Crystal; Theory; Remark; Effective work function [eV]
Pt3Hf/amorphous Al2O3, with 7 interfacial O atoms per nm²; ML-r²SCAN; "a learned potential made the glass; this method failed a lab check"; 5.8
MoPb/amorphous ZrO2; ML-r²SCAN; "a learned potential made the glass; this method failed a lab check"; 4.2
Sr3Ag/amorphous ZrO2; ML-r²SCAN; "a learned potential made the glass; this method failed a lab check"; 3.5
Mo3Mg/amorphous Al2O3, with 7 interfacial O atoms per nm²; ML-r²SCAN; "a learned potential made the glass; this method failed a lab check"; 3.8